Estimates, from a fitted model

For each compound: ML-estimated enthalpy of formation [eV/atom]; ML-estimated thermal conductivity [W/(m K)]; ML-estimated atomic volume [Å³ per atom]; ML-estimated melting temperature [K]; ML-estimated Debye temperature [K]
Sc2Te4O11 is -1.95 1.66 14.7 1204 299
RbP3HF17 is -2.71 1.18 14.3 309 210
TmFO is -4.23 5.4 12.7 2378 401
Cs2KYbCl6 is -2.48 0.94 33 1083 171
Cu4Mn is 0.01 71 12.5 1227 328
GeAg is 0.09 29.5 18.5 695 234
Li7Zn2Cl11 is -1.93 1.17 19.2 724 302
KLa2YbF10 (potassium lanthanum ytterbium fluoride) is -4.18 1.71 14.6 1368 322
Te3Co2S8 is -0.22 2.19 22 770 234
Cd0.17OZn0.83 (Fm-3m) is -1.69 5.1 11.2 1715 418
MnAs2O7 is -1.49 6.0 12.2 1131 453
Nb2Ir intermetallic is -0.37 11.8 16.7 2283 328
Rb3BN2 (P42/mnm) is -0.54 1.61 23 898 188
V2Sb5 is -0.14 2.49 21 1225 243
MnGa2Sb2Br2O8 is -1.75 2.68 16.2 1340 310
YBe13 intermetallic is -0.18 59 9.5 1881 1009
Bi3Y4 intermetallic is -0.94 1.34 29 2018 204
Sc5In3 intermetallic is -0.53 3.31 23 1679 287
Co2NiSb4Se7S3 is -0.33 0.92 22 879 215
Sm3Dy4 intermetallic is -0.05 7.4 32 1356 163
EuRu2 (Fd-3m) is -0.13 12.8 18.3 1648 215
IN is 0.57 2.59 28 346 120
Cs4AgAu2Br11 (cesium silver gold bromide) is -1.10 0.422 35 720 115
Hg2P6 (mercury phosphide) is -0.02 2.93 21 914 225
Sr3Ni3Ge2C6O22 is -1.96 2.57 11.1 1356 471
Sc4As3Se is -1.61 23.8 20 2459 377
Na0.9Li0.1YbF4 (sodium lithium ytterbium fluoride) is -3.90 2.56 12.6 1297 364
Cs2KYCl6 (cesium potassium yttrium chloride) is -2.51 0.82 34 1131 179
N3Ni is 0.50 15.2 10.4 850 488
EuAu4 intermetallic is -0.47 49.1 21 1358 152
Rb6Ho21Se34F is -2.07 1.34 29 1804 203
Ti0.24Mg0.76N is -1.14 8.5 11.7 1871 676